Estimated by a model fitted to DFT

crystal; method; interface separation energy [J/m^2]
TlCl (110)/LaCrO3 (100); estimated r2SCAN+rVV10; 0.79
NdN (100)/PtP2 (100); estimated r2SCAN+rVV10; 1.74
Hf (10-10)/SrGa4 (112); estimated r2SCAN+rVV10; 2.6
WP2 (010)/YGa2 (11-20); estimated r2SCAN+rVV10; 1.96